Learned estimates of DFT results (not first-principles results):

Q: What does ML-r²SCAN give for a dilute P solute in Sn [I41/amd]?
A: The heat of solution ΔH$_{sol}$ from the pure element is 0.60 eV.

Task: estimate the ML-r²SCAN result for Se as a dilute alloying solute in gallium [I4/mmm].
Answer: heat of solution ΔH$_{sol}$ from the pure element 0.47 eV

Task: estimate the ML-r²SCAN result for a dilute Sc solute in Ta [Fm-3m].
Answer: heat of solution ΔH$_{sol}$ from the pure element 0.77 eV

Task: estimate the ML-r²SCAN result for Ge as a dilute alloying solute in hafnium [I4/mmm].
Answer: heat of solution ΔH$_{sol}$ from the pure element -0.70 eV

Task: estimate the ML-r²SCAN result for Co as a dilute alloying solute in rhenium [P6$_{3}$/mmc].
Answer: heat of solution ΔH$_{sol}$ from the pure element 0.26 eV

Q: What does ML-r²SCAN give for Si as a dilute alloying solute in body-centered cubic niobium?
A: The heat of solution ΔH$_{sol}$ from the pure element is -1.10 eV.

Task: estimate the ML-r²SCAN result for Co as a dilute alloying solute in bcc aluminum.
Answer: heat of solution ΔH$_{sol}$ from the pure element -0.79 eV

Task: estimate the ML-r²SCAN result for Co as a dilute alloying solute in beryllium [Im$\bar{3}$m].
Answer: heat of solution ΔH$_{sol}$ from the pure element 0.15 eV

Q: What does ML-r²SCAN give for Ir as a dilute alloying solute in zirconium [P6$_{3}$/mmc]?
A: The heat of solution ΔH$_{sol}$ from the pure element is -0.59 eV.

Q: What does ML-r²SCAN give for Ba as a dilute alloying solute in chromium [Im$\bar{3}$m]?
A: The heat of solution ΔH$_{sol}$ from the pure element is 6.54 eV.